# Values estimated by a neural network (not simulated directly)

Q: What does ML-DFT-HSE06 give for the N<sub>O</sub> defect in GaNbO<sub>4</sub> [No. 12] (remark: further charges may be stable)?
A: The transition level above valence band (+1/0) is 1.22 eV.

Task: estimate the ML-DFT-HSE06 result for MoO(As<sub>2</sub>O<sub>7</sub>) [No. 12].
Answer: electronic permittivity 3.75

Task: estimate the ML-DFT-PBEsol result for the (100) face of Fe<sub>3</sub>W<sub>2</sub> [No. 127].
Answer: surface energy 3.32 J/m²

Q: What does ML-r2SCAN with HSE06 band edges give for the Br<sub>O</sub> defect in BaIn<sub>2</sub>O<sub>4</sub> [No. 11] (remark: further charges may be stable)?
A: The transition level above valence band (0/-1) is 3.70 eV.

Q: What does ML-r2SCAN+rVV10 give for the tetragonal AgInSe<sub>2</sub>(103)/rhombohedral Ba<sub>3</sub>Nb<sub>2</sub>O<sub>8</sub>(01-12) interface (remark: this method failed a lab check)?
A: The work of separation is 0.86 J/m².

Task: estimate the ML-DFT-r2SCAN result for the (10-17) face of CaIn<sub>2</sub>Sn<sub>2</sub>Sb<sub>2</sub> [No. 166].
Answer: work function 4.05 eV

Task: estimate the ML-DFT-r2SCAN result for Sr<sub>4</sub>YNb<sub>4</sub>Sn<sub>3</sub>O<sub>18</sub> [No. 51].
Answer: plasma frequency 1.84 eV

Q: What does an ML model of a dielectric-dependent hybrid + SOC give for the interface of K<sub>0.5</sub>Ag<sub>0.5</sub>NbO<sub>3</sub> with YSc<sub>0.5</sub>In<sub>0.5</sub>O<sub>3</sub>, coherently strained to (001)-oriented LaAl<sub>0.5</sub>Lu<sub>0.5</sub>O<sub>3</sub> (remark: this method failed a lab check)?
A: The electron barrier from the first layer into the second is 3.33 eV.

Task: estimate the ML-r2SCAN+rVV10 result for non-crystalline Sn<sub>26.2</sub>Mg<sub>7.7</sub>Zn<sub>3</sub>O<sub>63.1</sub> (remark: a learned potential made the glass).
Answer: Young's modulus 128 GPa

Q: What does ML-r2SCAN+rVV10 give for the α-SnWO<sub>4</sub>(010)/hexagonal BN(0001) interface (remark: this method failed a lab check)?
A: The work of separation is 0.25 J/m².

Q: What does ML-r2SCAN+rVV10 give for amorphous Bi72Al12Mg11B5 oxide (remark: a learned potential made the glass)?
A: The formation energy is -1.71 eV/atom.

Task: estimate the ML-DFT-r2SCAN result for the NbAu<sub>2</sub>/ZnO(0001) metal-semiconductor junction.
Answer: interface energy -0.08 J/m²